Surrogate-model predictions

We ran ML-predicted r2SCAN+rVV10 on I4/mmm Sr3Ti2O7(001) on Fdd2 PdF4(010) and found that its work of separation is 1.61 J/m².

We ran ML-predicted r2SCAN+rVV10 on the cubic MgAg(100)/SiO2(100) [I-42d] interface (remark: this method failed a lab check: work of separation) and found that its work of separation is 2.28 J/m².